Surrogate-model predictions

formula	system	theory	result
monoclinic zirconia	silicon substitutional on oxygen paired with an interstitial beryllium atom (Si$_{O}$–Be$_{i}$)	ML-estimated hybrid DFT (HSE06)	pairing energy (positive means attraction) for Si$_{O}$ (q = -2) + Be$_{i}$ (q = +2) -> (Si$_{O}$–Be$_{i}$) (q = 0) 1.99 eV
zinc-blende boron nitride	Bi$_{i}$ diffusion, q=+3	estimated DFT (r2SCAN)	migration barrier 3.58 eV